ML estimates for materials that may not exist (not simulated directly):

MgPdInBa (space group P3m1) by ML-r²SCAN → mean interband ε″ (800–2500 nm) 26
Al3Ag6B3Te4Se8 (space group I-42m), at 300 K by ML-r2SCAN+rVV10 → phonon frequency below which 50% of the heat is carried 29 cm^-1